Approximate values: calculated results with some random noise added.

For P63/mmc Ti2AlN(0001) on P63mc BeO(10-10) (remark: this method failed a lab check: a barrier's change between two metals on one substrate), the Schottky barrier to the valence band expected from approximate r2SCAN+rVV10 with HSE06 band edges is 5.3 eV.
For Sr0.6Si0.4O1.02N0.25 in contact with GaN (remark: a learned potential made the glass), approximate r2SCAN with hybrid band edges gives the valence-edge offset (barrier for holes from the semiconductor into the insulator) as -0.72 eV.
The approximate r2SCAN+rVV10 with HSE06 band edges prediction for the Schottky barrier to the valence band of a tetragonal Ta5Si3 (110) contact to tetragonal TeO2 (110) (remark: this method failed a lab check: a barrier's change between two metals on one substrate) is about 2.61 eV.
Entry for Si0.8P0.2O2.1 in contact with GaAs (remark: a learned potential made the glass; this method failed its lab check): approximate r2SCAN with hybrid band edges valence-edge offset (barrier for holes from the semiconductor into the insulator) = 4.14 eV.
